Machine-learned estimates follow: all values approximate what the named method would give, and none is a calculation or measurement. Some random noise has been added.

Entry for the Pt–C complex (Pt_Zn–C_i) in wurtzite zinc monoxide: surrogate HSE06 binding energy (positive if they attract) (between neutral defects) = 3.47 eV.
Surrogate r2SCAN puts the interface segregation energy for substitutional Bi in the interfacial region of amorphous Sc₀.₆La₀.₄O₁.₅/Si (001) (remark: an idealized interface; a learned potential made the glass) at -0.68 eV.
Using surrogate r2SCAN, we find that the solute segregation energy (energy with the dopant at its preferred interface site less that with it in the semiconductor) for a single Au interstitial at the junction of ErAu (relaxed from COD 1510124) and SiGe (110) (remark: an idealized interface) is about -3.91 eV.
The value we adopt for the surrogate r2SCAN work of separation (relaxed separated slabs minus the joined interface, per unit area, with the impurity on its preferred side) of Ag (111) on ReB₂ (112̄0) with Ti at 0.20 monolayer coverage between them (remark: not checked against measurements) is 1.9 J m⁻².
In this work, the binding energy of the complex (neutral pair from neutral constituents, energy released on pairing) for W(i)-C(Si) in zincblende SiGe (ordered alloy structure) at the surrogate HSE06 level is about 0.74 eV.
The surrogate HSE06 data give the pairing energy (neutral defects, positive = bound) for a Bi–Al defect pair (Bi$_{\mathrm{S}}$–Al$_{\mathrm{i}}$) in tungstenite (tungsten(IV) sulfide) (P6$_3$/mmc, no. 194) as 1.04 eV.
Question: For the defect in Ge made by adding Ni at an interstitial site to a cluster of two Mg substituted next to a vacancy, what is the trapping energy (energy released when the neutral cluster binds one more neutral interstitial) in surrogate HSE06? Answer: 1.64 eV.
If you need the pairing energy for neutral pair from neutral constituents (positive if bound) for a nearest-neighbor Zr_i–As_Ge pair in zincblende Si0.5Ge0.5 (chemically ordered alloy), surrogate HSE06 gives 0.9 eV.
Based on surrogate r2SCAN+rVV10, the interfacial work of separation for the interface between Sb (0001) and AlN (112̄0) containing F impurities at 8.4e14 cm⁻² (remark: this method failed its lab check) is estimated at 0.7 J m⁻².
For the amorphous Y₀.₉Hf₀.₁O₁.₅₅/SiGe₃ (001) interface with a single N interstitial (remark: an idealized interface; a learned potential made the glass), the interfacial segregation energy (energy at the preferred interface site, taking the semiconductor interior as zero) expected from surrogate r2SCAN is -1.0 eV.
Here the total association energy (energy released when the vacancy and all dopants come together, all species neutral) for a cluster of two P and two Be substituted next to a vacancy in Si is given by surrogate HSE06 as about 6.56 eV.
Note on Ge containing the F interstitial attached to the Al4V complex: trapping energy (energy released when the neutral cluster binds one more neutral interstitial) with surrogate HSE06 is 3.0 eV.
At the surrogate r2SCAN+rVV10 level, the relaxed work of adhesion for corundum-structured In₂O₃ (0001) coated with Ru (0001), with N at a coverage of 0.38 ML at the boundary (remark: this method failed a lab check: a work of adhesion's change between two substrates) is about 0.93 J m⁻².
The short answer is that the surrogate r2SCAN relaxed film-substrate work of separation for an overlayer of Au (001) on AlF₃ (011̄2) with P impurities at 8.3e14 cm⁻² at the buried interface (remark: not checked against measurements) is 0.0 J m⁻².
The value we adopt for the surrogate r2SCAN bulk-to-interface segregation energy of Ga on a host lattice site at the interface of alpha-FeSi₂ on SiGe (001) (remark: an idealized interface) is -0.2 eV.
